# Machine-learning estimates

At the ML-r2SCAN+rVV10 level, triclinic C$_6$H$_4$Cl$_5$NSTe$_2$ (space group P$\bar{1}$, no. 2) shows an electron effective mass m* of 1.97 mₑ.

According to ML-r2SCAN, orthorhombic NaSr$_3$Ti$_5$Ta$_3$O$_{21}$ (space group Cmc2$_1$, no. 36) has a Tr(κ$_L$)/3 of the isotopically pure material at room temperature (BTE, r2SCAN functional) of 2.06 W/(m K).

At the ML-r2SCAN+rVV10 level, 1L-h-BN on a tantalum carbide (100) electrode shows a work of adhesion W$_{adh}$ for rigid separation of 0.42 J/m2.

According to ML-r2SCAN+rVV10, KTl2Cu3Te3 (space group C2/c) has an effective mass of holes of 0.51 mₑ.

According to ML-r2SCAN, the Ni(P) alloy at 800 K has a grain boundary segregation free energy of -1.01 eV.

At the ML-r2SCAN+rVV10 with HSE06 band edges level, R-3m YOF(0001) on Pnma CaH2(001) shows a valence band step from CaH$_2$ to YOF of -2.29 eV.

According to ML-r2SCAN, tetragonal KRbCd$_2$Hf$_2$Ta$_2$O$_{12}$ (space group P$\bar{4}$m2, no. 115) has a G-modulus of 102 GPa.

At the ML-r2SCAN+rVV10 level, orthorhombic Cs$_4$AuH$_3$ (space group Pmmm, no. 47) shows a G-modulus of 6.2 GPa.

According to ML-r2SCAN+rVV10, amorphous 52Ga$_2$O$_3$–48B$_2$O$_3$ (mol%) (remark: a learned potential made the glass) has a ρ of 3.71 g/cm³.

At the ML-r2SCAN level, a (201) slab of tetragonal Sc$_2$InZn$_2$ (space group P4/mbm, no. 127) shows a workfunction of 3.98 eV.

At the ML-r2SCAN level, a (131) slab of monoclinic Ti$_6$CO$_2$N$_3$ (space group C2/m, no. 12) shows an adsorption energy E$_{ads}$ of H at the r2SCAN level of -0.16 eV.

At the ML-r2SCAN level, Ge in Cu at 600 K shows a grain boundary segregation free energy of -0.39 eV.

According to ML-r2SCAN, amorphous 48.1TiO$_2$–23.5La$_2$O$_3$–28.4HfO$_2$ (mol%) (remark: a learned potential made the glass) has a static dielectric constant ε$_0$ of 23.8.

At the ML-r2SCAN with hybrid band edges level, amorphous Si0.7Ti0.3O2 on monolayer MoS2 (remark: a learned potential made the glass; this method failed a lab check) shows a CBO (barrier for electrons) of 1.58 eV.

At the ML-r2SCAN+rVV10 level, amorphous 30.7Al$_2$O$_3$–41.8ZrO$_2$–27.5SiO$_2$ (mol%) (remark: a learned potential made the glass) shows a ρ of 3.79 g/cm³.

According to ML-r2SCAN, monoclinic Li$_4$Ge$_9$O$_{20}$ (space group C2, no. 5) has an ε$_{inf}$ of 3.16.

At the ML-r2SCAN+rVV10 level, O14H8N6Ni2 (space group C2/c) shows an E$_{form}$ of -0.67 eV atom⁻¹.

According to ML-r2SCAN, cubic Ta$_2$O$_3$F$_3$ (space group Pm$\bar{3}$m, no. 221) has an estimated band gap of 0.00 eV.

According to ML-r2SCAN, Cu2LaWO (space group P4/mmm) has a G-modulus of 53 GPa.

According to ML-r2SCAN with HSE06 band edges, the Ni$_5$Ga$_3$/silicon (001) interface, with segregated Pd (remark: this method failed a lab check) has a Schottky barrier to the conduction band of 0.60 eV.

At the ML-r2SCAN+rVV10 with HSE06 band edges level, Cmcm CaPtO3(011) on F-43m ZnS(110), fit 2 shows a valence band step from ZnS to CaPtO$_3$ of 0.11 eV.

At the ML-HSE06 level, Si at the Ga position in tetragonal AgMg$_2$GaTe$_4$ (space group I$\bar{4}$2m, no. 121) (remark: further charges may be stable) shows an acceptor ionization energy (0/-1) of 1.81 eV.

At the ML-r2SCAN+rVV10 with HSE06 band edges level, Pbcn FeAl3Si2(110) on P63/mmc InGaO3(10-12) (remark: this method failed a lab check) shows a Schottky barrier to the conduction band of -0.42 eV.

At the ML-HSE06 level, V on Ti's site in Sm2Ti2O5S2 (space group I4/mmm) (remark: further charges may be stable; 4f levels left out) shows an acceptor ionization energy (0/-1) of 0.85 eV.

According to ML-r2SCAN+rVV10 on a learned potential's paths, migration of the S vacancy in monoclinic RbAgS$_3$ (space group C2/c, no. 15) (ion charge: -2, path: the easiest) has an activation energy for migration of 0.72 eV.

At the ML-r2SCAN+rVV10 level, a (11$\bar{2}$9) slab of rhombohedral CsIP$_2$S$_6$ (space group R$\bar{3}$, no. 148) shows an IP of 5.83 eV.

According to ML-r2SCAN with HSE06 band edges, La3In on β-Ga2O3(100) (remark: this method failed a lab check) has a Schottky barrier to the conduction band of 0.06 eV.

According to ML-r2SCAN, amorphous 72.2SiO$_2$–18.3Ta$_2$O$_5$–9.5SrO (mol%) (remark: a learned potential made the glass) has an E$_{form}$ of -2.97 eV atom⁻¹.

At the ML-r2SCAN+U level, a (101) slab of monoclinic PbV$_6$O$_{11}$ (space group Cc, no. 9) (from the bulk band edges) shows an IP of 4.46 eV.

At the ML-r2SCAN+rVV10 with HSE06 band edges level, the hexagonal molybdenum disulfide (0001)/rhombohedral AgScO$_2$ (01$\bar{1}$2) heterojunction shows a valence band step from AgScO$_2$ to MoS$_2$ of 0.38 eV.

According to an ML model of a dielectric-dependent hybrid with spin–orbit coupling, the interface of yttrium indium oxide with Ba$_{0.5}$Pb$_{0.5}$HfO$_3$, coherently strained to (001)-oriented SrSnO$_3$ (remark: this method failed a lab check) has a valence band step from Ba$_{0.5}$Pb$_{0.5}$HfO$_3$ to YInO$_3$ of -0.26 eV.

According to ML-r2SCAN+rVV10 with HSE06 band edges, the cubic germanium telluride (100)/cubic cadmium selenide (100) heterojunction has a valence band step from CdSe to GeTe of 1.40 eV.